Estimated by a model fitted to DFT

We ran surrogate r2SCAN+rVV10 on Pnma LaGaO3(001) on Pnma LaCrO3(100) and found that its work of separation is 3.27 J/m².
When a cubic MgAg (100)/tetragonal ZrAl₃ (001) stack is calculated with surrogate r2SCAN+rVV10, the work of separation is 2.11 J/m².
When an α-Li₃N (10-10)/orthorhombic CsPbBr₃ (010) stack is calculated with surrogate r2SCAN+rVV10, the work of separation is 0.91 J/m².
We ran surrogate r2SCAN+rVV10 on a body-centered cubic Na (110)/tetragonal KInTe₂ (110) stack (remark: this method failed a lab check: work of separation) and found that its work of separation is 0.86 J/m².
We ran surrogate r2SCAN+rVV10 on an Al (111) coating on rock salt-structured NbN (001) (remark: this method has passed no lab check, and failed one on pairs that react) and found that its work of separation is 1.76 J/m².
We ran surrogate r2SCAN+rVV10 on Pmmn Cu3Al(100) on Im-3m W(111) and found that its work of separation is 3.78 J/m².
We ran surrogate r2SCAN+rVV10 on a cubic ScSb (100)/AlB2-type ThNi₂ (0001) stack and found that its work of separation is 2.45 J/m².
When P4/mmm FePt(101) on P-62m CaAgP(10-10) is calculated with surrogate r2SCAN+rVV10 (remark: this method failed a lab check: work of separation), the work of separation is 2.52 J/m².
We ran surrogate r2SCAN+rVV10 on a Pb (111) coating on HfO₂ (100) (polar orthorhombic hafnia type) (remark: this method failed a lab check: a work of adhesion's change between two substrates) and found that its work of separation is 0.48 J/m².
We ran surrogate r2SCAN+rVV10 on a Tl (0001) coating on fluorite-structured PbF₂ (111) (remark: this method failed a lab check: a work of adhesion's change between two substrates) and found that its work of separation is 0.45 J/m².
We ran surrogate r2SCAN+rVV10 on a MgCu2-type NdPt₂ (100)/orthorhombic CuTe (001) stack and found that its work of separation is 1.38 J/m².
When a W (110) coating on rhenium diboride-structured ReB₂ (11−20) is calculated with surrogate r2SCAN+rVV10 (remark: this method has passed no lab check, and failed one on pairs that react), the work of separation is 5.84 J/m².